ML-r²SCAN+U gives cadmium iron oxide (CdFe2O4) (Fd-3m) (absolute temperature 300 K) an isotopically pure lattice thermal conductivity of 9.7 W/(m K). an ML model of a dielectric-dependent hybrid+SOC predicts that the junction between NaNbO3 and KTaxNb1−xO3 (x = 0.25), pseudomorphic on LaScO3(001) (remark: this method failed a lab check) has an electron barrier from the first layer into the second of -0.14 eV. ML-r²SCAN+rVV10 predicts that a GaTi2BaSi2N7(110) slab (P-1) has a surface energy of 1.53 J/m². ML-r2SCAN gives RuCoLaSi2 (I-4m2) a predicted band gap of 0.00 eV. ML-r2SCAN predicts that Pr2Ru2Ge3 (Cmcm) has a plasma frequency of 2.28 eV. ML-r²SCAN with HSE06 band edges predicts that a C-on-H antisite (C_H) in C17H11NO4 (P-1) (in the growth regime where the defect forms most readily) (remark: further charges may be stable) has a formation energy with Fermi level in mid gap of 1.34 eV. ML-r2SCAN predicts that Cr4Sc5Te (I4/m) has a resistivity at 300 K of 104 μΩ cm. ML-r²SCAN+rVV10 with HSE06 band edges predicts that the Cu(111)–AlF3(11−20) (rhombohedral trifluoride type) interface has an electron barrier of 1.78 eV. ML-HSE06 predicts that O on P's site in In4AsP3 (Amm2) (remark: further charges may be stable) has a transition level above valence band (+1/0) of 1.01 eV. ML-r²SCAN+rVV10 predicts that ML PdS2 in contact with VTe2 has a unrelaxed work of separation of 0.29 J/m². ML-r²SCAN on a learned potential's paths predicts that U migration by the vacancy mechanism in KUVO6 (P21/c) (charge: 2, path: the easiest) has a migration barrier of 2.42 eV. ML-HSE06 predicts that CaKAs2H3 (P21/m) has a predicted band gap of 2.10 eV. ML-r²SCAN with HSE06 band edges gives Zr on Al's site in Cu2AlGaO4 (I-4) (remark: further charges may be stable) a transition level above valence band (0/-1) of 1.83 eV. ML-r²SCAN+U and PBEsol+U gives MnSrCo2O6 (C2/c) a static dielectric constant of 14.7. ML-r2SCAN predicts that Au in Ta at 900 K has a free energy of segregation to grain boundaries of -0.52 eV. ML-r²SCAN+rVV10 predicts that a neutral Ti vacancy in La3TiAs5 (P63/mcm) (Ti-rich) has a formation energy of 3.83 eV.